Properties predicted by machine learning for materials that may not exist (not calculations).

ML-r2SCAN run on Mg2SrSe3 in Immm finished: optical permittivity ε_opt = 5.40
ML-r2SCAN run on ZnTi3CaO8 in Cmmm finished: optical permittivity ε_opt = 5.31
ML-HSE06 run on Sm4As2O4S5 in Pbca finished: optical permittivity ε_opt = 5.78
ML-HSE06 run on Li3V2O10P2 in P-1 finished: optical permittivity ε_opt = 3.51
ML-HSE06 run on Zn3AsAt3 in Pm finished: optical permittivity ε_opt = 6.34
ML-HSE06, on the structure from r2SCAN+U run on CuNb2O6 in Pnnm finished: optical permittivity ε_opt = 5.07
ML-HSE06 run on La3NTe3 in C2/m finished: optical permittivity ε_opt = 7.71
ML-HSE06 run on SnVO5As in P-1 finished: optical permittivity ε_opt = 4.66